Machine-learning estimates, not calculations

When F incorporated on the O sublattice adjacent to Be in an interstitial position in m-HfO2 is calculated with ML-predicted HSE06 hybrid DFT, the binding energy (positive if bound) for Fermi level in the middle of the gap is -0.45 eV. We ran ML-predicted HSE06 hybrid DFT on Mg interstitial migration in SiC in F-43m (3C, q=0) and found that its migration barrier is 2.08 eV.